Surrogate-model predictions

{"compound": "tetragonal CuPN₂ (110) deposited on trigonal Mg₃Nb₆O₁₁ (101̄0)", "method": "estimated r2SCAN+rVV10", "ideal work of separation (W_sep) [J/m^2]": 2.83}
{"compound": "Ibam SiSe2(010) on P-42m AgIn5Se8(001)", "method": "estimated r2SCAN+rVV10", "ideal work of separation (W_sep) [J/m^2]": 0.28}
{"compound": "C2/m CoGe(001) on P4/nmm LaSF(001)", "method": "estimated r2SCAN+rVV10", "remark": "this method failed a lab check: work of separation", "ideal work of separation (W_sep) [J/m^2]": 1.58}
{"compound": "hexagonal PtSn (101̄1) deposited on tetragonal Ba₂ZnN₂ (001)", "method": "estimated r2SCAN+rVV10", "remark": "this method failed a lab check: work of separation", "ideal work of separation (W_sep) [J/m^2]": 1.71}